Approximate values from a learned model for materials that may not exist:

Compound & Symmetry & System & Theory & Remark & Result \\
\hline
I4/mmm Li2CN2(101) on Fm-3m MgS(100), fit 2 & - & - & ML-r²SCAN+rVV10 & this method failed a lab check & W_sep 0.5 J m-2 \\
orthorhombic MnAs2Se4 & Pnma & - & ML-r²SCAN & - & ΔEf -0.3 eV/atom \\
Cu(111)/LaScO3(100) stack & - & - & ML-r²SCAN+rVV10 with HSE06 band edges & this method failed a lab check & n-type SBH 2.4 eV \\
amorphous Bi40Si31Zr29 oxide & - & - & ML-r²SCAN+rVV10 & a learned potential made the glass & density ρ 5.9 g/cm^3 \\
amorphous Ta53Hf29W18 oxide & - & - & ML-r²SCAN with HSE06's shift & a learned potential made the glass; this method failed a lab check & estimated Tauc band gap 4.3 eV \\
hexagonal Sc3Rh2Sn3 & P-62m & (10-10) surface & ML-r²SCAN & - & work function Φ 4.1 eV \\
Al0.3125Ga0.6875As/InAs on In0.125Al0.875As(110) & - & - & ML-HSE06 with spin–orbit coupling & this method failed a lab check & conduction-band offset (InAs minus Al0.3125Ga0.6875As) -0.6 eV \\
In2FeTiF8 & P63/mcm & - & ML-r²SCAN+U+rVV10 & without LO-TO splitting & maximum zone-center phonon frequency (no LO-TO splitting) 580 cm-1 \\
monoclinic Zn3InN3 & P2 & - & ML-HSE06 & - & estimated band gap 0.6 eV \\
triclinic Sr2BiV3O11 & P-1 & fluorine incorporated on the oxygen sublattice (F_{O}), growth conditions giving the lowest defect formation energy & ML-r²SCAN with HSE06 band edges & further charges may be stable & formation energy with the Fermi level at midgap 0.2 eV \\
Bi2Si3O9 & P2/c & - & ML-HSEsol & - & estimated band gap 5.0 eV \\
monoclinic Li3Zn2SbS6 & C2/m & - & ML-r²SCAN & without LO-TO splitting & maximum zone-center phonon frequency (no LO-TO splitting) 352 cm-1 \\
In0.875Al0.125As0.0625P0.9375/In0.6875Ga0.3125As0.3125P0.6875 interface (substrate: InP(001)) & - & - & ML-HSE06 with spin–orbit coupling & this method failed a lab check & valence-band offset (In0.875Al0.125As0.0625P0.9375 minus In0.6875Ga0.3125As0.3125P0.6875) -0.2 eV \\
amorphous AgGeS (atomic ratio Ag:Ge:S = 45:7:48) & - & - & ML-r²SCAN+rVV10 & a learned potential made the glass & formation energy E_f -0.1 eV/atom \\
Al0.875In0.125N/In0.625Al0.375N interface (substrate: AlN(10−10)) & - & - & ML-HSE06 with spin–orbit coupling & this method failed a lab check & valence-band offset (In0.125Al0.875N minus Al0.375In0.625N) -0.9 eV \\
triclinic Na2Ge10O21 & P-1 & - & ML-HSE06 & - & estimated band gap 4.6 eV \\
SrCaCo2Bi2H2 & P3m1 & - & ML-HSE06 & - & estimated band gap 0.5 eV \\
monoclinic Cu2ZnGeTeSe3 & Cm & - & ML-r²SCAN & - & ΔEf -0.4 eV/atom \\
1L MoS2 in contact with ZrSiSe & - & - & ML-r²SCAN+rVV10 & - & unrelaxed W_sep 0.3 J m-2 \\
amorphous WBiSe (atomic ratio W:Bi:Se = 28:16:56) & - & - & ML-r²SCAN & a learned potential made the glass & static dielectric constant ε0 18 \\
GaAl2As3 & Cc & Mg on Ga's site & ML-r²SCAN with HSE06 band edges & further charges may be stable & acceptor ionization energy (0/1-) 0.0 eV \\
trigonal MnTi5Nb18O36 & P3 & - & ML-r²SCAN+U & - & rigidity modulus 74 GPa \\
orthorhombic Ca3V3Cr4P2O21 & Pnma & - & ML-HSE06 & - & estimated band gap 2.3 eV \\
orthorhombic Cr2SiSe4 & Ama2 & - & ML-r²SCAN & - & ε∞ (r2SCAN) 10 \\